Machine-learning estimates, not calculations

Pm-3m MgAu(111) on Cmcm Pd3Te2(110) by ML-predicted r2SCAN+rVV10 → work of separation per unit area 1.99 J/m²
trigonal Zr5Te6(10-11) on a chalcopyrite MgGeAs2(001) substrate by ML-predicted r2SCAN+rVV10 (remark: this method failed a lab check: work of separation) → work of separation per unit area 1.04 J/m²